Estimated by a model fitted to DFT

| Compound | Case | Theory | Binding energy (positive if they attract) (Fermi level at the conduction band's bottom) [eV] |
|---|---|---|---|
| diamond (C) | Be_C-Be_C complex | surrogate HSE06 | -4.55 |